Estimates from a network trained on simulations for known or invented materials.

At the ML-HSE06 level, MnMg₂GdH₈ (P3̄m1) shows an electronic permittivity of 5.59. According to ML-r²SCAN, Zn₈LuP₅O₂₂ (P2₁/m) has an electronic permittivity of 3.09. At the ML-r2SCANh level, ZrZn₃Sb₂PbO₁₂ (C2/m) shows an electronic permittivity of 4.25. According to ML-HSE06, MnNa₂S₂ (Ibam) has an electronic permittivity of 3.92. At the ML-HSE06 level, Ta₄TiRa₃O₁₅ (Pc) shows an electronic permittivity of 4.50. According to ML-r²SCAN, B7Se3N5 (R3m) has an electronic permittivity by r2SCAN of 5.13. At the ML-HSE06 level, Cs2Au2P2S6 (C2/m) shows an electronic permittivity of 4.37. According to ML-r²SCAN, AlHg₂CsSe₄ (P3₁21) has an electronic permittivity of 5.75. According to ML-r2SCAN and HSE06, PbIr₃YLa₃O₁₄ (P4₁2₁2) has an electronic permittivity of 6.99. According to ML-HSE06, ZnYRbS₃ (Cmcm) has an electronic permittivity of 4.29. At the ML-r²SCAN level, Mn₅GePo₃ (P4/nmm) shows an electronic permittivity by r2SCAN of 11.0. According to ML-r2SCAN+U and HSE06, MnBTeO₆ (P2₁2₁2₁) has an electronic permittivity of 3.92. At the ML-r²SCAN level, MgCs₂Te₂ (P1̄) shows an electronic permittivity by r2SCAN of 3.90. According to ML-r2SCAN and r2SCAN+rVV10, NbI2Cl2 (Immm) has an electronic permittivity of 5.48. At the ML-r²SCAN level, NbCa₃N₃ (Cmcm) shows an electronic permittivity of 8.8. According to ML-r²SCAN, AcSr₃H₉ (Pmma) has an electronic permittivity by r2SCAN of 4.21. According to ML-r²SCAN, Ga5As3Se3 (C2/m) has an electronic permittivity by r2SCAN of 9.0. At the ML-r2SCAN and r2SCAN+rVV10 level, RhTe₆Br₃ (R3̄c) shows an electronic permittivity of 10.3. According to ML-r²SCAN, Fr₆Si₁₂Sb₈O₄₁ (P2/m) has an electronic permittivity by r2SCAN of 2.97. According to ML-r²SCAN, TiMnLi₂O₄ (P4₁22) has an electronic permittivity of 4.78. According to ML-r²SCAN, ZnCa₂Se₃ (Cc) has an electronic permittivity by r2SCAN of 4.55. According to ML-HSE06, AlNbO₄ (aluminium niobate) (I4₁/a) has an electronic permittivity of 4.56. According to ML-r2SCAN and r2SCAN+rVV10, MoO₈P₂ (P2₁/c) has an electronic permittivity of 3.27. According to ML-r²SCAN, SmKTe₂ (R3̄m) has an electronic permittivity by r2SCAN of 6.01. At the ML-HSE06 level, Ba₂ZnWO₆ (barium zinc tungstate) (C2/c) shows an electronic permittivity of 4.28. At the ML-HSE06 level, MgSn(NO4)2 (P-3) shows an electronic permittivity of 2.66. According to ML-HSE06, Ga₂CdS₃O (P2₁) has an electronic permittivity of 4.67. At the ML-r2SCAN and r2SCAN+rVV10 level, GaRbBr₄ (P2/c) shows an electronic permittivity of 2.89. According to ML-r²SCAN, Re₂RbCs₃N₆ (C2/m) has an electronic permittivity by r2SCAN of 4.16. At the ML-HSE06 level, AsPbWSe₄S₂ (Pccm) shows an electronic permittivity of 9.5. At the ML-r2SCAN and HSE06 level, Cu₂BaO₃ (Cmmm) shows an electronic permittivity of 4.79. At the ML-HSE06 level, TaScPtO₆ (P4₂nm) shows an electronic permittivity of 5.31.